Machine-learning estimates, not calculations

Compound & Space group & Case & Functional & Remark & Result \\
\hline
β-Si3N4 & P63/m & P on Si's site next to Se on N's site & estimated HSE06 & shallow levels aren't counted & transition level (0/2−) below Ec 1.34 eV \\
monoclinic hafnia & - & substitutional strontium impurity at the hafnium site complexed with a substitutional phosphorus impurity at the oxygen site & ML-predicted HSE06 & - & binding energy for (P_{O}–Sr_{Hf})³⁻ from P_{O}⁻ + Sr_{Hf}²⁻ (isolated defects minus complex) -0.4 eV \\
m-zirconium dioxide & - & substitutional indium impurity at the zirconium site complexed with a substitutional chlorine impurity at the oxygen site & ML-estimated HSE06 & - & binding energy for (Cl_{O}–In_{Zr})²⁻ from Cl_{O}⁻ + In_{Zr}⁻ (isolated defects minus complex) 0.9 eV \\
rock-salt magnesium oxide & - & substitutional titanium impurity at the magnesium site complexed with a substitutional phosphorus impurity at the oxygen site & ML-estimated HSE06 & - & binding energy for (P_{O}–Ti_{Mg})⁺ from P_{O}⁻ + Ti_{Mg}²⁺ (isolated defects minus complex) 2.34 eV \\
low quartz (silica) & - & carbon interstitial complexed with a substitutional hafnium impurity at the silicon site & surrogate HSE06 & - & binding energy for (Hf_{Si}–Cᵢ)⁻ from Hf_{Si}⁰ + Cᵢ⁻ (isolated defects minus complex) 1.09 eV \\
HfZrO₄ (HZO) & No. 7 & sodium interstitial complexed with a substitutional tungsten impurity at the zirconium site, long-range-ordered alloy & ML-HSE06 & shallow levels aren't counted & triple acceptor level (2−/3−) above Ev 5.22 eV \\
fluorite calcium fluoride & - & substitutional tantalum impurity at the calcium site complexed with a substitutional silicon impurity at the fluorine site & ML-HSE06 & - & binding energy for (Si_{F}–Ta_{Ca})⁰ from Si_{F}⁻ + Ta_{Ca}⁺ (isolated defects minus complex) 2.76 eV \\
SiC & P63mc & Cl migration by the vacancy mechanism, 4H, on C's site, paired with a vacancy of C, charge +2 & ML-HSE06 & - & migration barrier 4.22 eV \\
θ-aluminum oxide & No. 12 & germanium interstitial migration, +2 charge state & ML-estimated r²SCAN & - & migration barrier 0.9 eV \\
wurtzite AlN & P63mc & Ga on N's site next to Ti on Al's site & ML-estimated HSE06 & - & binding energy for (Ga_{N}–Ti_{Al})³⁺ from Ga_{N}²⁺ + Ti_{Al}⁺ (isolated defects minus complex) -0.21 eV \\
silicon-I & - & substitutional palladium complexed with substitutional palladium & estimated HSE06 & shallow levels aren't counted & donor level (+/0) above Ev 0.27 eV \\
hexagonal lanthana & - & sodium interstitial complexed with a substitutional rhenium impurity at the lanthanum site & ML-HSE06 & - & binding energy for (Re_{La}–Naᵢ)⁺ from Re_{La}⁰ + Naᵢ⁺ (isolated defects minus complex) 0.34 eV \\
zinc-blende gallium antimonide & No. 216 & diffusion of gallium-site strontium via gallium vacancies, -4 charge state & estimated r²SCAN & - & migration barrier 2.24 eV \\
zinc-blende GaAs & F-43m & I on As's site next to S on As's site & estimated HSE06 & shallow levels aren't counted & transition level (3+/+) below Ec 0.41 eV \\
rhombohedral perovskite LAO & - & substitutional magnesium impurity at the lanthanum site complexed with a substitutional gallium impurity at the lanthanum site & estimated HSE06 & - & binding energy for (Ga_{La}–Mg_{La})⁺ from Ga_{La}⁺ + Mg_{La}⁰ (isolated defects minus complex) 0.56 eV \\
zinc-blende ZnSe & No. 216 & substitutional silicon impurity at the zinc site complexed with a substitutional lithium impurity at the zinc site & ML-estimated HSE06 & - & binding energy for Fermi energy at mid-gap (isolated defects minus complex) 0.84 eV \\